SrMg7Sc4Al28N32 (space group R-3m), (01-12) surface by ML-r²SCAN => surface formation energy 1.7 J m-2
indium in aluminum at 400 K by ML-r²SCAN => segregation free energy at grain boundaries (ΔF_seg) -0.5 eV